Estimates, from a fitted model

ML-estimated band gap [eV]:
CdSi2Ag4S7 is 2.58
Ba1.94Cu0.06V3BiO11 is 2.25
Cs4MnSb2Cl12 is 2.76
Y3Ni0.45Zn0.05SiS7 is 2.06
Ag3In2GaS6 is 2.13
Tl0.001SeP0.999 is 2.48
MnFeO3 is 1.51
cubic CuGaCr3.9Ti0.1S8 [F-43m] is 1.27